Rough figures, taken from calculations and perturbed at random

| crystal | symmetry | case | method | remark | Eb for neutral defects (> 0 is attractive) [eV] |
|---|---|---|---|---|---|
| HfO2 | Pca21 | Al on Hf's site next to Mg on Hf's site | approximate HSE06 | the host may rearrange around Al_Hf–Mg_Hf(0); the host may rearrange around Mg_Hf(0) | 1.26 |